Machine-learning estimates, not calculations

F-43m GaAs(110) on P21/c XeF4(10-2) by surrogate r2SCAN+rVV10 -> separation work 2.3 J/m^2
TiRe(100) covered by Zr$_{2}$Ni(110) by surrogate r2SCAN+rVV10 -> separation work 5.6 J/m^2
R-3m PtCoO2(0001) on I-42d SiO2(101) by surrogate r2SCAN+rVV10 (remark: this method failed a lab check: work of separation) -> separation work 2.8 J/m^2
TmIn$_{3}$(100) covered by Pd(111) by surrogate r2SCAN+rVV10 -> separation work 3.6 J/m^2
KBr(110) covered by Ti$_{2}$O$_{3}$(11$\bar{2}$0) by surrogate r2SCAN+rVV10 (remark: this method failed a lab check: work of separation) -> separation work 0.4 J/m^2
Ge(111) covered by CoAl(110) by surrogate r2SCAN+rVV10 (remark: this method failed a lab check: work of separation) -> separation work 2.4 J/m^2
Li(110)/ZrO2-terminated BaZrO$_{3}$(001) interface by surrogate r2SCAN+rVV10 (remark: this method failed a lab check: a work of adhesion's change between two substrates) -> ideal work of separation (W$_{sep}$) 1.1 J/m^2
YB$_{12}$(111) covered by CoSn(0001) by surrogate r2SCAN+rVV10 -> separation work 5.4 J/m^2